{"compound": "(010) Ti3MgN surface", "space_group": "Imma", "method": "ML-DFT (r2SCAN)", "workfunction [eV]": 3.41}
{"compound": "Ag(100) contact to ML Sb2Te3", "method": "ML-r2SCAN+rVV10", "rigid work of separation [J/m2]": 0.85}
{"compound": "Cu2HgSiSe3S", "space_group": "Cm", "system": "F_S center", "method": "ML-hybrid DFT (HSE06)", "remark": "further charges may be stable", "ε(+1/0) − Ev [eV]": 1.09}
{"compound": "(0001) KTlPtF6 surface", "space_group": "P-31c", "system": "from the bulk band edges", "method": "ML-DFT (r2SCAN)", "valence band maximum below the vacuum level [eV]": 6.14}